formula	symmetry	theory	largest shear piezoelectric modulus d [pC/N]
ordered Sn0.25Ge0.5Si0.25	I-42d, no. 122	ML-r2SCAN meta-GGA	0.72
La3CrO7	C222_1, no. 20	ML-r2SCAN+U and HSE06	3.8
SrLaAlTiO6	R3, no. 146	ML-r2SCAN meta-GGA	10.5
Na3Co2F7	C2, no. 5	ML-r2SCAN+U and HSE06	2.31
Ba2GeTe2F2	P-4m2	ML-r2SCAN and HSE06	8.3
RaSr2Y6O12	P-6, no. 174	ML-r2SCAN meta-GGA	3.7
sodium germanate	Cmc2_1, no. 36	ML-r2SCAN meta-GGA	16.5
Ba2InO3F	I4mm	ML-r2SCAN meta-GGA	11.5
Sr6Al(CoN2)2N3	P2_12_12, no. 18	ML-r2SCAN and PBEsol+U	10.7
Nb12MoO33	C2, no. 5	ML-r2SCAN meta-GGA	6.4
CS	Pmn2_1, no. 31	ML-r2SCAN+rVV10 and r2SCAN	4.3
CaTe3	P-42_1m, no. 113	ML-r2SCAN+rVV10 and r2SCAN	17.7
La3(TeO6)(AlO3)	P6_3, no. 173	ML-r2SCAN meta-GGA	4.5
Sm3(TeO6)(BO3)	P-4m2, no. 115	ML-r2SCAN meta-GGA	5.7
CrSnIrO6	P4_2nm, no. 102	ML-PBEsol+U	1.99
AgCuAl2Te4	I-4, no. 82	ML-r2SCAN+rVV10 and r2SCAN	1.64